Output of a DFT surrogate for materials that may not exist (not simulated directly)

[ML-r²SCAN] Ni6RuZn (I41/amd): hydrostatic bulk modulus = 211 GPa
[ML-r²SCAN] SmHo₃Se₆ (I4̄2m), absolute temperature 300 K: lattice thermal conductivity in 100 nm grains = 1.4 W/(m K)
[ML-HSE] NiAuSn₂Bi₄ (P3m1): estimated band gap with spin-orbit coupling = 0.0 eV
[ML-r2SCAN+rVV10] Nb(110) on Sr-ended SrSnO3(010) (orthorhombic perovskite structure) (remark: this method failed a lab check): work of adhesion (at most twice the metal's surface energy) = 1.3 J/m²
[ML-r²SCAN] CaY12Ni7AgGe3 (I-4m2): sunlight absorbed by an opaque piece = 46 %
[ML-r²SCAN] Y₅HfSi₄ (P4/m): Poisson ratio = 0.21
[ML-r²SCAN] ordered In₀.₁₂₅Al₀.₈₇₅N (Cm): electron Frohlich coupling = 0.7
[ML-r2SCAN+rVV10] Tl₂Se₃ (Cc), absolute temperature 300 K: tunnelling percent of conductivity = 35